{"formula": "Mo(110)/1L-WSSe (Se side down) junction", "xc": "ML-r2SCAN+rVV10", "work of separation without relaxation [J m-2]": 1.3}
{"formula": "ε-ZnO2H2(001) deposited on cubic YN(100)", "xc": "ML-r2SCAN+rVV10", "remark": "this method failed a lab check", "separation work [J m-2]": 1.5}
{"formula": "tetragonal Pd3CoAl4(001) surface", "sg": "P4/mmm, tetragonal", "xc": "ML-r²SCAN", "surface energy γ [J m-2]": 1.8}
{"formula": "HfTiNbAu", "sg": "P4mm", "case": "(001) surface", "xc": "ML-r²SCAN", "E_vac − E_F [eV]": 4.4}
{"formula": "tetragonal TaMoTc", "sg": "P4/nmm, tetragonal", "case": "Mo_Ta + Ta_Mo antisite pair, charge: 0", "xc": "ML-r²SCAN", "E_f (close antisite pair) [eV]": 0.2}
{"formula": "triclinic Hf2SnO5", "sg": "P-1, triclinic", "xc": "ML-r2SCANh", "optical permittivity ε_opt": 4.8}
{"formula": "K3TaTe2Se2", "sg": "P1", "xc": "ML-r2SCAN+rVV10", "remark": "without LO-TO splitting", "top zone-centre optical mode [cm-1]": 277}
{"formula": "amorphous Ir57La26Sc17 oxynitride with 28% N", "xc": "ML-r²SCAN", "remark": "a learned potential made the glass", "ΔE_form [eV per atom]": -2.0}
{"formula": "tetragonal Li2CuPSe4", "sg": "I-4, tetragonal", "xc": "ML-r²SCAN", "electronic dielectric permittivity ε_el (r2SCAN meta-GGA)": 6.4}
{"formula": "triclinic Ba3TiSnO7", "sg": "P-1, triclinic", "xc": "ML-r²SCAN", "compression modulus [GPa]": 112}
{"formula": "hexagonal Sc3Ni2Ga3", "sg": "P-62m, hexagonal", "xc": "ML-r²SCAN", "bare plasma frequency ω_pl [eV]": 4.3}
{"formula": "tetragonal Zr2NbH6", "sg": "I4/mmm, tetragonal", "xc": "ML-GGA-PBEsol", "modulus of rigidity (G) [GPa]": 43}
{"formula": "trigonal La2O3(01-11) deposited on β-Li3Sb(100), lattice match 3", "xc": "ML-r2SCAN+rVV10", "remark": "this method failed a lab check", "separation work [J m-2]": 1.0}
{"formula": "amorphous Ge14Sb14Si8Se64", "xc": "ML-r²SCAN", "remark": "a learned potential made the glass", "ε(0)": 11}
{"formula": "cubic W", "sg": "Pm-3n, cubic", "case": "isolated Al impurity", "xc": "ML-r²SCAN", "enthalpy of solution from the pure element [eV]": 0.0}
{"formula": "orthorhombic NaBaCeS3", "sg": "Cmcm, orthorhombic", "xc": "ML-r²SCAN", "estimated electronic band gap [eV]": 0.7}
{"formula": "hexagonal Ba2Y2GeO7", "sg": "P6322, hexagonal", "xc": "ML-HSE", "estimated electronic band gap [eV]": 4.9}
{"formula": "hexagonal Zn6Ga4Fe5Ni6", "sg": "P-6m2, hexagonal", "xc": "ML-r²SCAN", "modulus of rigidity (G) [GPa]": 53}
{"formula": "amorphous As50Sb5Se18S27", "xc": "an ML model of a learned potential", "mass density [g/cm³]": 3.9}
{"formula": "monoclinic CoPdSb6", "sg": "C2/m, monoclinic", "case": "cobalt vacancy diffusion, path: the easiest", "xc": "ML-r2SCAN on a learned potential's paths", "migration barrier [eV]": 2.5}
{"formula": "Ba0.5Sr0.5TiO3/KTaO3 on a (001) PrScO3 substrate", "xc": "an ML model of a dielectric-dependent hybrid + spin-orbit coupling", "remark": "this method failed a lab check", "valence band offset ΔE_v (positive if lower in KTaO3) [eV]": 0.4}
{"formula": "WNa2S4 (2L)", "xc": "ML-r2SCAN+rVV10", "remark": "this method failed a lab check", "interfacial work of separation [J m-2]": 0.22}
{"formula": "monoclinic Hf2Rh2SbAs", "sg": "Pm, monoclinic", "xc": "ML-r²SCAN", "lattice contribution to the thermal conductivity at 300 K (directional average, single isotope per element, r2SCAN + BTE) [W/(m·K)]": 13}
{"formula": "monoclinic Li6Ta6FeSi2B3(011) surface", "sg": "Pm, monoclinic", "xc": "ML-GGA-PBEsol", "surface energy γ [J m-2]": 1.7}
{"formula": "triclinic La2Si2O7", "sg": "P-1, triclinic", "case": "zirconium-for-lanthanum substitution", "xc": "ML-r2SCAN with HSE06 band edges", "remark": "further charges may be stable", "(+/0) defect level above the top of the valence band [eV]": 4.9}
{"formula": "monoclinic Sn2CoF6", "sg": "P21/c, monoclinic", "xc": "ML-r2SCAN+U", "remark": "without LO-TO splitting", "top zone-centre optical mode [cm-1]": 485}
{"formula": "monoclinic TlV4Se4Te4(001) surface", "sg": "Cm, monoclinic", "xc": "ML-r²SCAN", "adsorption energy E_ads of H at the r2SCAN level [eV]": 0.2}
{"formula": "trirutile NiTa2O6(001) surface", "case": "from the bulk band edges", "xc": "ML-r2SCAN+U", "ionization energy [eV]": 6.6}
{"formula": "tetragonal Ag2BiAuO4", "sg": "I4/mcm, tetragonal", "xc": "ML-HSE", "estimated electronic band gap [eV]": 1.1}
{"formula": "ScRh2Sb", "sg": "P4/mmm", "xc": "ML-r²SCAN", "bulk resistivity at room temperature [μΩ·cm]": 32}
{"formula": "HfTi2In", "sg": "P4/mmm", "case": "(112) surface", "xc": "ML-r²SCAN", "E_vac − E_F [eV]": 4.2}
{"formula": "Ti2RuO5", "sg": "P21/c", "case": "(10-2) surface", "xc": "ML-r²SCAN", "ΔE_ads(H2O) at the r²SCAN level [eV]": -1.3}